Learned estimates of DFT results for real and hypothetical materials

ML-r2SCAN gives Ti15ReSi16 [Cm] a lowest plasma frequency of 1.88 eV.

ML-r2SCAN+rVV10 gives SrLa2Se4 [I-42d] an elastic constant (C13) of 31 GPa.